Within ML-r²SCAN, the a-SiO2/a-HfO2 interface with P–Sc oxide interlayer (cation ratio 75:25) (remark: a learned potential made the glass; this method failed a lab check; the HfO2 is largely crystalline) is found to have a gate threshold voltage shift of -0.395 V.